Machine-learning estimates for known or invented materials:

According to ML-r²SCAN, LiAcNH [P4/nmm] has an electron band mass of 0.41 m0.
At the ML-r²SCAN level, the (113) face of tetragonal Mg$_{3}$Ga$_{4}$Ag$_{2}$N$_{9}$ [P4/mmm, #123] shows a vacuum work function of 4.62 eV.
According to ML-r²SCAN, a-HfO$_{2}$ covered by crystalline Ta$_{3}$TiN$_{4}$ (remark: a learned potential made the glass) has an unrelaxed work of adhesion of 1.28 J m⁻².
According to ML-r2SCAN+rVV10 with HSE06 band edges, the V$_{\mathrm{Hg}}$ defect in orthorhombic MgHg$_{3}$Te$_{4}$ [Amm2, #38] (growth conditions giving the lowest defect formation energy) (remark: further charges may be stable) has a formation energy with the Fermi level at midgap of 1.17 eV.
At the ML-r2SCAN+rVV10 with HSE06 band edges level, a W$_{2}$C (010)/Bi$_{2}$Te$_{2}$S (0001) stack (remark: this method failed a lab check) shows an E$_{c}$ − E$_{F}$ at the interface of -0.65 eV.
According to ML-r2SCAN+rVV10 with HSE06 band edges, ML WSi$_{2}$N$_{4}$/Ag (111) (remark: this method failed a lab check) has an E$_{c}$ − E$_{F}$ at the interface of 0.67 eV.
According to ML-r²SCAN, the (311) face of cubic MnCr$_{2}$Se$_{4}$ [Fd-3m, #227] has an ionization potential (IP) of 5.29 eV.
According to ML-HSE06 + SOC, Al0.3125Ga0.6875As0.25P0.75/AlAs0.4375Sb0.5625 on GaP(110) (remark: this method failed a lab check) has a barrier height for holes going from Al$_{0.3125}$Ga$_{0.6875}$As$_{0.25}$P$_{0.75}$ to AlAs$_{0.4375}$Sb$_{0.5625}$ of -1.00 eV.
At the ML-r2SCAN+rVV10 level, tetragonal Cs$_{2}$SnAt$_{2}$Br$_{4}$ [I4/mmm, #139] shows a hole effective mass m$_{p}$* of 1.06 m0.
According to ML-r2SCAN+rVV10, Cmcm CaPtO3(010) on I4/mmm Ba2ZrS4(001) (remark: this method failed a lab check) has an interfacial work of separation of 1.33 J m⁻².
According to ML-r2SCAN+rVV10, In (101) bonded to Pd$_{2}$Si (0001) (Fe2P type) (remark: this method failed a lab check) has an interfacial work of separation of 2.07 J m⁻².
According to ML-r²SCAN, TiV3In3H2Se12 [P-1] has a hole effective mass m$_{p}$* of 3.4 m0.
According to ML-r2SCAN+rVV10, the (10-10) face of trigonal BaMg$_{2}$P$_{2}$ [P-3m1, #164] (from the bulk band edges) has an ionization potential (IP) of 2.96 eV.
According to ML-r2SCAN and r2SCAN+rVV10, zinc blende CaSe has a low-frequency dielectric constant of 5.96.
At the ML-r2SCAN+rVV10 level, tetragonal RbTl$_{2}$ZnCl$_{5}$ [I4/mcm, #140] shows an electron band mass of 0.63 m0.
According to ML-r²SCAN, rhombohedral Mg$_{2}$AgAu$_{4}$In [R-3m, #166] has an estimated bandgap of 0.00 eV.